# Properties predicted by machine learning for known or invented materials (not first-principles results)

cubic MgPd (111)/cubic MnO (100) was studied in ML-r2SCAN+rVV10 with HSE06 band edges (remark: this method failed a lab check), where its electron barrier equals 1.18 eV.
Within ML-r²SCAN, AlKMg2Te4(0001) (P3121, #152) is found to have an ionization potential of 4.45 eV.
Interstitial O (O_i) diffusion in Co2Ge2O12Rb (R-3m, #166) (path: the easiest) was studied in ML-r2SCAN+U on a learned potential's paths, where its migration barrier equals 1.28 eV.
Within ML-HSE06+D3, BrGa2HP2 (R3m, #160) is found to have an estimated band gap of 2.48 eV.
Within ML-HSE, RbLiGaP2O10 (P21) (remark: without LO-TO splitting) is found to have a top optical phonon of 1240 cm⁻¹.
the In0.1875Ga0.8125As0.5625P0.4375–AlP heterointerface, coherently strained to (001)-oriented GaAs was studied in ML-HSE06 + SOC (remark: this method failed a lab check), where its electron barrier from the first layer into the second equals -0.38 eV.
Within ML-GGA-PBEsol, Ni6SbZn (Fm-3m, #225) is found to have an estimated band gap of 0.00 eV.
P213 RhSi(110) on Fm-3m CaO(100) was studied in ML-r2SCAN+rVV10 with HSE06 band edges (remark: this method failed a lab check), where its electron barrier equals 2.04 eV.
Within ML-r²SCAN, In3K3O8Pt (C2/m, #12) is found to have a shear modulus of 45.7 GPa.
Within ML-r2SCAN+U+rVV10, KTlMnCl4 (P21/m) is found to have an estimated band gap of 4.33 eV.
The (101) surface of Cu2SiS3 (Cc) (from the bulk band edges) was studied in ML-HSE, where its ionization potential equals 5.95 eV.
Within ML-r²SCAN, OPbSn3 (Cmcm, #63) is found to have a shear modulus of 16.7 GPa.